Surrogate-model predictions

With ML-r²SCAN+rVV10, we obtain for Nb6C5 (110) [C2/m]/MoB (001) [I4_1/amd] a work of separation of 3.9 J/m².
With ML-r²SCAN+rVV10, we obtain for Cmcm FeAl6(100) on Cmcm NiB(110) a work of separation of 3.2 J/m².
With ML-r²SCAN+rVV10, we obtain for PdTe (10-10) [P6_3/mmc]/ZrRh3 (100) [Pm-3m] a work of separation of 2.6 J/m².
With ML-r²SCAN+rVV10, we obtain for Tm (0001) [P6_3/mmc]/W (111) [Pm-3n] a work of separation of 4.2 J/m².
With ML-r²SCAN+rVV10, we obtain for Ta5N6 (0001) [P6_3/mcm]/BaTe3 (100) [P-42_1m] (remark: this method failed a lab check: work of separation) a work of separation of 2.1 J/m².
Calculations on P63mc BeO(0001)A on Pnma PbBr2(001) with ML-r²SCAN+rVV10 yield a work of separation of 0.5 J/m².
With ML-r²SCAN+rVV10, we obtain for ZnGa2S4 (100) [I-4]/RbSmO2 (10-14) [R-3m] a work of separation of 0.6 J/m².
Calculations on CuAu (001) [P4/mmm]/SrSn (111) [Cmcm] with ML-r²SCAN+rVV10 yield a work of separation of 2.1 J/m².